Q: What does ML-r2SCAN with hybrid band edges give for a Ba0.9In0.1O1.05/4H-SiC stack (remark: a learned potential made the glass; this method failed a lab check)?
A: The conduction band offset (Ba0.9In0.1O1.05 relative to 4H-SiC) is -0.56 eV.

Task: estimate the ML-r2SCAN with hybrid band edges result for amorphous Dy0.6B0.4O1.5 on InP (remark: a learned potential made the glass; this method failed a lab check; 4f levels left out).
Answer: conduction band offset (Dy0.6B0.4O1.5 relative to InP) 3.12 eV

Task: estimate the ML-r2SCAN with hybrid band edges result for a Ti0.8Si0.2O1.71N0.19/SiGe3 stack (remark: a learned potential made the glass; this method failed a lab check).
Answer: conduction band offset (Ti0.8Si0.2O1.71N0.19 relative to SiGe3) 0.90 eV

Task: estimate the ML-r2SCAN with hybrid band edges result for a Zr0.9B0.1O1.95/AlGaAs2 stack (remark: a learned potential made the glass; this method failed a lab check).
Answer: conduction band offset (Zr0.9B0.1O1.95 relative to AlGaAs2) 0.83 eV

Q: What does ML-r2SCAN with hybrid band edges give for amorphous In0.6Zn0.4O1.3 on 3C-SiC (remark: a learned potential made the glass; this method failed a lab check)?
A: The conduction band offset (In0.6Zn0.4O1.3 relative to 3C-SiC) is -1.22 eV.

Task: estimate the ML-r2SCAN with hybrid band edges result for a Si0.7Mg0.3O1.7/1L MoS2 stack (remark: a learned potential made the glass; this method failed a lab check).
Answer: conduction band offset (Si0.7Mg0.3O1.7 relative to MoS2) 2.90 eV

Task: estimate the ML-r2SCAN with hybrid band edges result for a Hf0.7Zn0.3O1.7/4H-SiC stack (remark: a learned potential made the glass; this method failed a lab check).
Answer: conduction band offset (Hf0.7Zn0.3O1.7 relative to 4H-SiC) 0.44 eV

Q: What does ML-r2SCAN with hybrid band edges give for a Zr0.6Si0.4O1.71N0.19/1L MoS2 stack (remark: a learned potential made the glass; this method failed a lab check)?
A: The conduction band offset (Zr0.6Si0.4O1.71N0.19 relative to MoS2) is 1.92 eV.

Q: What does ML-r2SCAN with hybrid band edges give for amorphous Al0.5Ga0.5O0.91N0.39 on 4H-SiC (remark: a learned potential made the glass; this method failed a lab check)?
A: The conduction band offset (Al0.5Ga0.5O0.91N0.39 relative to 4H-SiC) is -0.44 eV.

Task: estimate the ML-r2SCAN with hybrid band edges result for a Zr0.6Ti0.4O2/InP stack (remark: a learned potential made the glass; this method failed a lab check).
Answer: conduction band offset (Zr0.6Ti0.4O2 relative to InP) 1.62 eV

Task: estimate the ML-r2SCAN with hybrid band edges result for amorphous Ba0.6Si0.4O1.2N0.13 on 4H-SiC (remark: a learned potential made the glass; this method failed a lab check).
Answer: conduction band offset (Ba0.6Si0.4O1.2N0.13 relative to 4H-SiC) 0.93 eV

Task: estimate the ML-r2SCAN with hybrid band edges result for a Zr0.8Si0.2O2/SiGe stack (remark: a learned potential made the glass; this method failed a lab check).
Answer: conduction band offset (Zr0.8Si0.2O2 relative to SiGe) 1.75 eV

Q: What does ML-r2SCAN with hybrid band edges give for a B0.7Mg0.3O0.82N0.35/GaN stack (remark: a learned potential made the glass; this method failed a lab check)?
A: The conduction band offset (B0.7Mg0.3O0.82N0.35 relative to GaN) is 3.43 eV.

Q: What does ML-r2SCAN with hybrid band edges give for an Al0.7Zr0.3O1.2N0.3/GaN stack (remark: a learned potential made the glass; this method failed a lab check)?
A: The conduction band offset (Al0.7Zr0.3O1.2N0.3 relative to GaN) is 1.70 eV.

Q: What does ML-r2SCAN with hybrid band edges give for an In0.7Ti0.3ON0.43/4H-SiC stack (remark: a learned potential made the glass; this method failed a lab check)?
A: The conduction band offset (In0.7Ti0.3O1N0.43 relative to 4H-SiC) is -1.73 eV.

Task: estimate the ML-r2SCAN with hybrid band edges result for a Nb0.7Ba0.3O2.05/4H-SiC stack (remark: a learned potential made the glass; this method failed a lab check).
Answer: conduction band offset (Nb0.7Ba0.3O2.05 relative to 4H-SiC) -0.11 eV